Surrogate-model predictions for known or invented materials (not first-principles results)

With ML-r²SCAN+rVV10, we obtain for RbCeMgS$_{3}$ (P2$_{1}$) a hole effective mass along the c axis of 46 m_0.

Calculations on Ca$_{3}$Mg$_{3}$GaBi (C2/m) with ML-r2SCAN yield a longitudinal speed of sound of 4.19 km s⁻¹.

Calculations on ordered Hf$_{0.5}$Ti$_{0.5}$O$_{2}$ (I4$_{1}$md) with ML-r2SCAN yield a maximum effective transverse piezoelectric stress constant of a clamped thin film of 0.282 C/m².

With ML-r²SCAN shifted to the HSE06 gap + spin-orbit coupling, we obtain for Y$_{2}$Zr$_{2}$O$_{5}$Te$_{2}$ (R$\bar{3}$) a threshold energy for direct absorption of 10 per micrometer of 2.89 eV.